At the ML-DFT-r2SCAN level, amorphous Si77La23 oxynitride with 16% N (remark: a learned potential made the glass) shows a formation energy of -2.77 eV per atom. At the ML-DFT-r2SCAN level, amorphous Sb83Ta17 oxide (remark: a learned potential made the glass) shows a formation energy of -1.93 eV per atom. At the ML-r²SCAN+D3 level, amorphous Te-Si-Ga-Se (21 at.% Si, 7 at.% Ga and 7 at.% Se, balance Te) (remark: a learned potential made the glass) shows a formation energy of -0.05 eV per atom. At the ML-DFT-r2SCAN level, amorphous Sr50Si41Ti9 oxynitride with 32% N (remark: a learned potential made the glass) shows a formation energy of -2.54 eV per atom.